ML-r²SCAN+rVV10 gives rhombohedral MgB9N(0001) with a cubic ZrB12(100) overlayer (remark: this method failed a lab check) a work of separation per unit area of 3.71 J/m^2.
ML-r²SCAN+rVV10 predicts that cubic CoSi(100) with a TiO2(112) (I4_1/amd) overlayer (remark: this method failed a lab check) has a work of separation per unit area of 1.19 J/m^2.
ML-r²SCAN+rVV10 predicts that Pnma HfSi(210) on Pm-3m LuPd(110) (remark: this method failed a lab check) has a work of separation per unit area of 2.57 J/m^2.
ML-r²SCAN+rVV10 gives I4/mmm Cs2HgO2(110) on I4/mmm CaS2(001) (remark: this method failed a lab check) a work of separation per unit area of 0.26 J/m^2.
ML-r²SCAN+rVV10 gives rhombohedral NaBiO3(0001) with a rhombohedral RbHoSe2(0001) overlayer (remark: this method failed a lab check) a work of separation per unit area of 0.83 J/m^2.
ML-r²SCAN+rVV10 gives orthorhombic Si2N2O(110) with a hexagonal MoS2(0001) overlayer (remark: this method failed a lab check) a work of separation per unit area of 0.38 J/m^2.
ML-r²SCAN+rVV10 predicts that high-temperature hexagonal BaAl2O4(0001) with a hexagonal Ru(0001) overlayer (remark: this method failed a lab check) has a work of separation per unit area of 1.54 J/m^2.
ML-r²SCAN+rVV10 predicts that cubic ZnSe(111)A with an orthorhombic Rb2ZnCl4(001) overlayer (remark: this method failed a lab check) has a work of separation per unit area of 0.37 J/m^2.